Estimates, from a fitted model

# ML-estimated volume per atom [Å^3]; ML-estimated thermal conductivity λ [W m⁻¹ K⁻¹]; ML-estimated enthalpy of formation [eV/atom]
BaSr5CrMoO12, 15.92 1.45 -2.8
Na₁.₁₆In₁.₁₄₄₆Fe₀.₀₃₅₄Sb₀.₆₆O₄, 12.33 4.06 -1.9
Ca(SrNi)6, 28.8 7.7 -0.08
Pnma AlBF4, 13.37 2.97 -3.2
Sr₄Mg₄Fe₃H₂₂, 10.00 2.68 -0.44
GdTlTe2O6, 16.84 1.05 -1.8
NaYbAs₂O₇, 13.40 3.42 -2.2
Ba₂Cd₂CuP₃, 24.6 1.94 -0.76
CdPrSn₂S₆, 22.6 0.84 -1.0
NiCl₄H₆O₆, 13.49 1.85 -0.55
CdTb2S4, 25.1 2.62 -1.9
Sr₁₀H₇O, 25.9 10.8 -0.62
NaAuH₃C₆F₅, 12.46 1.43 -0.8
P63/mmc TlAg3, 18.79 79 0.02
GdPdGe, 19.62 10.2 -1.0
ZrCrSi2, 14.81 7.3 -0.63